sodium ozonide (Imm2) by ML-r2SCAN → predicted volumetric deformation potential of the energy gap 0.3 eV
Dy3BeCrSe7 (P-1) by ML-r2SCAN (remark: 4f levels left out) → predicted volumetric deformation potential of the energy gap 1.6 eV
BaAl2SnTe6 (C2/c) by ML-r²SCAN+rVV10 → predicted volumetric deformation potential of the energy gap 0.9 eV
MgVAs2O8 (C2/m) by ML-r²SCAN+U → predicted volumetric deformation potential of the energy gap 0.3 eV
Y12CdIr2I22 (I-42m) by ML-r²SCAN+rVV10 → predicted volumetric deformation potential of the energy gap 0.9 eV
VMgTe2O6 (C2/c) by ML-r²SCAN+U → predicted volumetric deformation potential of the energy gap 1.8 eV
C2H5N4S3PZn (P21/c) by ML-r²SCAN+rVV10 → predicted volumetric deformation potential of the energy gap 1.0 eV
Ca2PO3N (Pnma) by ML-r2SCAN → predicted volumetric deformation potential of the energy gap -4.5 eV
ZrZnLi2S4 (I-42m) by ML-r2SCAN → predicted volumetric deformation potential of the energy gap 1.1 eV
Sr5Na2O8 (I4/mmm) by ML-r2SCAN → predicted volumetric deformation potential of the energy gap -0.8 eV
NaPr2OsO6 (P21/c) by ML-r2SCAN (remark: 4f levels left out) → predicted volumetric deformation potential of the energy gap 1.3 eV
Ba3ScP3 (Pnma) by ML-r²SCAN+rVV10 → predicted volumetric deformation potential of the energy gap 1.1 eV
CrYSO6 (Pm) by ML-r²SCAN+U → predicted volumetric deformation potential of the energy gap -2.9 eV
Ga2Li2SiO6 (Cc) by ML-r2SCAN → predicted volumetric deformation potential of the energy gap -2.1 eV
Sn2Bi2Te5 (P-3m1) by ML-r²SCAN+rVV10 → predicted volumetric deformation potential of the energy gap 3.7 eV
NbPr3O4F6 (Cmmm) by ML-r2SCAN (remark: 4f levels left out) → predicted volumetric deformation potential of the energy gap -1.8 eV
Bi2ZnF8 (C2/m) by ML-r²SCAN+rVV10 → predicted volumetric deformation potential of the energy gap 0.2 eV
VAcBaO6 (P-31c) by ML-r²SCAN+U → predicted volumetric deformation potential of the energy gap 0.5 eV
BiNi3O6 (Pnnm) by ML-r²SCAN+U → predicted volumetric deformation potential of the energy gap -0.2 eV
calcium monoaluminate (Pmmn) by ML-r²SCAN+U → predicted volumetric deformation potential of the energy gap -5.6 eV
lithium metastannate (C2/c) by ML-r2SCAN → predicted volumetric deformation potential of the energy gap -4.9 eV
Cu4VNbY2O12 (R-3m) by ML-r2SCAN → predicted volumetric deformation potential of the energy gap 0.6 eV
lanthanum chromate(V) (Imm2) by ML-r²SCAN+U → predicted volumetric deformation potential of the energy gap 0.3 eV
ScRaSbO (P63mc) by ML-r2SCAN → predicted volumetric deformation potential of the energy gap 0.6 eV
CoNaCs2F6 (Immm) by ML-r²SCAN+U → predicted volumetric deformation potential of the energy gap 0.1 eV
ZnAg2O4 (Fddd) by ML-r2SCAN → predicted volumetric deformation potential of the energy gap 0.5 eV
MnBaTeO6 (Cmcm) by ML-r²SCAN+U → predicted volumetric deformation potential of the energy gap -2.9 eV
GaAuMg2Se4 (I-42m) by ML-r²SCAN+rVV10 → predicted volumetric deformation potential of the energy gap -3.8 eV
FeV3Be12La4O23 (C2/c) by ML-r2SCAN → predicted volumetric deformation potential of the energy gap 0.5 eV
SnBr2F2 (I4/mmm) by ML-r2SCAN → predicted volumetric deformation potential of the energy gap 1.4 eV
CuFeV4O12 (C2) by ML-r²SCAN+U → predicted volumetric deformation potential of the energy gap 0.1 eV